The following values are all machine-learning estimates of the named functional's results, rather than calculations or measurements. Some random noise has been added.

The table lists the ML-estimated r2SCAN segregation energy per atom (most stable interface position minus a position inside the semiconductor) for interstitial nitrogen at the boundary between silicon (111) and a film of antimony (remark: an idealized interface) as -1.30 eV.
For a system consisting of carbon at a site normally held by Si at the junction of titanium carbide and silicon (111) (remark: an idealized interface), the ML-estimated r2SCAN interface segregation energy (referenced to the dopant inside the semiconductor, negative if the best interface site attracts it) is -1.3 eV.
Question: For substitutional magnesium in the interfacial region of Sc$_2$Pt (relaxed from COD 2106085)/silicon (001) (remark: an idealized interface), what is the dopant segregation energy (positive if the dopant prefers the semiconductor interior to every interface site) in ML-estimated r2SCAN? Answer: about -3.3 eV.
Q: What is the ML-estimated r2SCAN segregation energy per atom (most stable interface position minus a position inside the semiconductor) for the scandium tantalate/silicon (001) interface with boron substituting for Si (remark: an idealized interface; a learned potential made the glass)? A: about -0.13 eV.
In ML-estimated r2SCAN, the segregation energy (energy change on moving the dopant from inside the semiconductor to its most stable interface site) associated with the Be_Si substitutional defect at the junction of CaBi$_2$ (relaxed from COD 7226121) and SiGe (001) (remark: an idealized interface) is -1.52 eV.
In the ML-estimated r2SCAN description of substitutional zinc on the Si site at an interface site in the TiAl$_2$ (relaxed from COD 1528043)/silicon (110) stack (remark: an idealized interface), the segregation energy per atom (most stable interface position minus a position inside the semiconductor) is -1.7 eV.
The segregation energy (final minus initial energy as the dopant leaves the semiconductor interior for the best interface site) obtained with ML-estimated r2SCAN for the Zr$_5$Ge$_3$/SiGe (001) heterointerface hosting the iron interstitial (remark: an idealized interface) is -2.5 eV.
The value we adopt for the ML-estimated r2SCAN minimum segregation energy (interface minus semiconductor interior, at the most favourable site) of one carbon atom in an interstitial position where scandium (hcp) meets germanium (111) (remark: an idealized interface) is -3.7 eV.
The ML-estimated r2SCAN prediction for the best-site segregation energy (interface minus semiconductor interior) of a single tin atom replacing Ge at the junction of iron germanide and germanium (110) (remark: an idealized interface) is -0.4 eV.
The ML-estimated r2SCAN data give the dopant segregation energy (positive if the dopant prefers the semiconductor interior to every interface site) for substitutional antimony on the Si site at the interface between Zn$_{0.7}$Zr$_{0.3}$O$_{1.3}$ and silicon (001) (remark: an idealized interface; a learned potential made the glass) as about -0.49 eV.
When the N_Ge substitutional defect at the junction of lithium and germanium (001) (remark: an idealized interface) is treated with ML-estimated r2SCAN, the dopant segregation energy (best interface site relative to the semiconductor interior, negative if the interface is preferred) is -4.44 eV.
In this work, the energy of segregation (dopant at the optimal interface site minus dopant in the semiconductor) for one sulfur atom in an interstitial position at the plane of contact between rhodium and silicon (111) (remark: an idealized interface) at the ML-estimated r2SCAN level is -2.1 eV.
Method: ML-estimated r2SCAN; property: interfacial dopant segregation energy; structure: the scandium interstitial at the interface that silicon (001) forms with copper dialuminide (remark: an idealized interface); value: about -2.50 eV.
For the As_Si substitutional defect sitting between the trinickel silicide film and the SiGe (001) surface (remark: an idealized interface), ML-estimated r2SCAN gives the segregation energy per dopant atom as -1.0 eV.
Note on the PtZn/silicon (001) heterointerface hosting the arsenic-on-Si substitution (remark: an idealized interface): dopant segregation energy (positive if the dopant prefers the semiconductor interior to every interface site) with ML-estimated r2SCAN is -0.8 eV.
The value we adopt for the ML-estimated r2SCAN segregation energy of niobium at an interstitial site at the SiGe (001) face beneath a layer of yttrium (remark: an idealized interface) is about -2.0 eV.
In the case of an interstitial ruthenium atom at the plane of contact between nickel and SiGe (110) (remark: an idealized interface), the segregation energy (energy change on moving the dopant from inside the semiconductor to its most stable interface site) from ML-estimated r2SCAN is -2.0 eV.
In the ML-estimated r2SCAN description of a single gallium atom replacing Si at the buried interface of yttrium-covered silicon (110) (remark: an idealized interface), the dopant segregation energy (best interface site relative to the semiconductor interior, negative if the interface is preferred) is about -1.0 eV.
